Surrogate-model predictions

formula	functional	remark	work of separation [J/m²]
Fm-3m Co2MnSn(111) on Fm-3m TiC(100)	ML-r2SCAN+rVV10	-	3.53
orthorhombic LaYO3(110)/rhombohedral B6P(0001)	ML-r2SCAN+rVV10	-	2.75
cubic LaSn3(111)/cubic Pb(111)	ML-r2SCAN+rVV10	-	1.08
orthorhombic GdScO3(110)/cubic Ba2MgWO6(111)	ML-r2SCAN+rVV10	-	1.74
P41212 Ti5Si4(001) on Pm-3m BaSnO3(100)	ML-r2SCAN+rVV10	this method failed a lab check: work of separation	2.8
cubic KF(100)/orthorhombic ZnAs(100)	ML-r2SCAN+rVV10	-	0.23
orthorhombic Cu3Sn(001)/hexagonal Hf(0001)	ML-r2SCAN+rVV10	-	3.38
cubic Ir(111)/cubic PdSb2(111)	ML-r2SCAN+rVV10	-	2.91
Pmmn RuB2(001) on P-3m1 Ti2O(10-10)	ML-r2SCAN+rVV10	-	6.39
hexagonal LaGa2(0001)/rhombohedral KNdS2(0001)	ML-r2SCAN+rVV10	this method failed a lab check: work of separation	0.72
orthorhombic IrGe(011)/hexagonal Nb2GaC(0001)	ML-r2SCAN+rVV10	-	4.24
Mg(0001) deposited on TiO2(001) (anatase structure)	ML-r2SCAN+rVV10	this method failed a lab check: a work of adhesion's change between two substrates	1.23